* HfGa₂₃Ge₁₄B₇PdRu₂₁ [P6̄2m]: ML-r²SCAN imaginary part of the interband dielectric function at 1.25 eV 20
* CuVTiZr [F4̄3m]: ML-r²SCAN imaginary part of the interband dielectric function at 1.25 eV 31